# Output of a DFT surrogate for materials that may not exist

crystal	symmetry	case	method	remark	result
Cs$_{3}$Ti$_{5}$O$_{11}$ (cesium titanium oxide)	#11	(102) facet	ML-r2SCAN	-	surface energy 0.46 J/m2
bilayer CuI2	-	-	ML-r²SCAN+rVV10	this method failed a lab check	work of separation 0.241 J/m²
Ca$_{3}$V$_{4}$Cd$_{3}$O$_{16}$ (calcium vanadium cadmium oxide)	#33	-	ML-r²SCAN+U and HSE06	-	static dielectric constant 12.0
Ge(001)–Co interface	-	-	ML-r2SCAN	-	interface energy 1.72 J/m²
tetragonal SmNi2In2 intermetallic	P4/nmm	(100) surface plane	ML-RPBE	-	adsorption energy of H by RPBE -0.56 eV
Au(111)–1L MoTe$_{2}$ interface	-	-	ML-r²SCAN+rVV10	-	unrelaxed work of separation 0.77 J/m²
ThGe (thorium germanide)	#141	(001) facet	ML-r²SCAN+rVV10	-	work function 3.07 eV
BaCaSeS	#160	-	ML-r²SCAN and r²SCAN+rVV10	-	static dielectric constant 12.0
YHBr$_{2}$	#194	-	ML-r²SCAN+rVV10	-	mean lattice thermal conductivity with one isotope of each element at 300 K by the Boltzmann equation in r2SCAN 10.8 W/(m K)
PbCa$_{2}$F$_{6}$ (lead calcium fluoride)	#123	-	ML-r2SCAN	-	bulk modulus 81 GPa
Sc$_{12}$Fe$_{8}$PtC$_{2}$N$_{6}$	#1	-	ML-r2SCAN	-	bulk modulus 141 GPa
Pd(001)/CaSnO$_{3}$(001) interface	-	-	ML-r²SCAN+rVV10 with HSE06 band edges	-	electron barrier 1.25 eV